Crystal & Functional & Remark & VBM of SrSnO3 relative to K0.5Na0.5NbO3 [eV] \\
\hline
SrSnO3/K0.5Na0.5NbO3 heterojunction (substrate: Ba0.5Sr0.5TiO3(001)) & an ML model of a dielectric-dependent hybrid + spin-orbit coupling & this method failed a lab check & -0.71 \\